formula  symmetry  case  theory  remark  acceptor level (-/0) above Ev [eV]
Sr3Ga2P4  C2/c  Mg on Ga's site  ML-r2SCAN with HSE06 band edges  further charges may be stable  0.03
Tl2SiF6  P-3m1  interstitial F  ML-r2SCAN+rVV10 with HSE06 band edges  further charges may be stable  1.90
lizardite-1T (Mg3Si2O5(OH)4)  -  V_Mg center  ML-r2SCAN with HSE06 band edges  further charges may be stable  1.80
C34H20  C2  N on C's site  ML-r2SCAN with HSE06 band edges  further charges may be stable  2.34
InGa2As3  Cc  Cr_Ga center  ML-r2SCAN+rVV10 with HSE06 band edges  further charges may be stable  0.68
IrAsSe  P2_13  V_Ir center  ML-HSE06 hybrid DFT  further charges may be stable  1.12
ordered Mg0.75Cd0.25Te  P-4m2  V_Te center  ML-r2SCAN+rVV10 with HSE06 band edges  further charges may be stable  2.46
CsZn4As3  P4/mmm  Li_Zn center  ML-r2SCAN with HSE06 band edges  further charges may be stable  0.04
InNbO4  Cc  In on Nb's site  ML-DD-RSH-CAM  further charges may be stable  1.75
Sr2AlNbO6 (strontium aluminum niobate)  I4/m  V_O center  ML-HSE06 hybrid DFT  further charges may be stable  4.23
Ca3SnPb2O9  P1  Al_Sn center  ML-r2SCAN with HSE06 band edges  further charges may be stable  0.97
Y4Hf3O12  P-1  Al_Hf center  ML-HSE06 hybrid DFT  further charges may be stable  1.15
RaSnF6  R-3  Sb_Sn center  ML-r2SCAN with HSE06 band edges  further charges may be stable  5.79
CsNiCl3-type cesium cadmium bromide  -  Li_Cd center  ML-r2SCAN+rVV10 with HSE06 band edges  further charges may be stable  1.06
KBaYSi2O7  P2_1/c  Nb_Si center  ML-r2SCAN with HSE06 band edges  further charges may be stable  5.35
Sr2BiScO6  P2_1/c  Zn_O center  ML-HSE06 hybrid DFT  further charges may be stable  3.08
Ca3HfZr2N6  C2/m  Li_Ca center  ML-DD-RSH-CAM  further charges may be stable  0.00
CaCuAs  P6_3/mmc  Ge_As center  ML-r2SCAN with HSE06 band edges  further charges may be stable  0.00
FeF3 (iron(III) fluoride)  C2  F_i center  ML-r2SCAN with HSE06 band edges  further charges may be stable  2.38
AsPO4  R3  Si_As center  ML-HSE06 hybrid DFT  further charges may be stable  3.29
HgCd2S3  Cc  Li_Hg center  ML-r2SCAN+rVV10 with HSE06 band edges  further charges may be stable  0.04
KLi2AcBi2  P-3m1  V_Ac center  ML-HSE06 hybrid DFT  further charges may be stable  0.01
ZrF4 (zirconium tetrafluoride)  P2_1/c  O_F center  ML-r2SCAN with HSE06 band edges  further charges may be stable  3.53
MgZnTe2  Cm  Mg vacancy  ML-r2SCAN+rVV10 with HSE06 band edges  further charges may be stable  0.64
ordered ZnTe0.5Se0.5  P-4m2  N_Se center  ML-r2SCAN+rVV10 with HSE06 band edges  further charges may be stable  0.04
Tl2HfSe3  P2_1/m  H_Se center  ML-HSE06 hybrid DFT  further charges may be stable  0.41
ZnS (zinc sulfide)  F-43m  P_S center  ML-HSE06 hybrid DFT  further charges may be stable  0.99
Sn2B2O5  P1  Sn_O center  ML-r2SCAN with HSE06 band edges  further charges may be stable  1.75
LiInO2 (lithium indium oxide)  R-3m  Ir_In center  ML-r2SCAN with HSE06 band edges  further charges may be stable  3.59
ErCuS2 (erbium copper sulfide)  Pnma  antisite Er on the Cu sublattice  ML-DD-RSH-CAM  further charges may be stable; 4f levels left out  3.00